KRaScMo3O12 (space group C2) was studied in ML-r2SCAN+U, where its predicted E_gap with SO coupling equals 4.04 eV.
Within ML-r2SCAN+rVV10, N2H3Br3 (space group P21/m) is found to have a predicted E_gap with SO coupling of 2.00 eV.
AuMnO₂ (space group No. 65) was studied in ML-HSE06 hybrid DFT, where its predicted E_gap with SO coupling equals 0.40 eV.
Within ML-HSE06 hybrid DFT, ZnInAl2Sb3Se (space group Pm) is found to have a predicted E_gap with SO coupling of 0.97 eV.